* RhTe₂–ML BiOCl interface: ML-r²SCAN+rVV10 unrelaxed W_sep 0.23 J/m2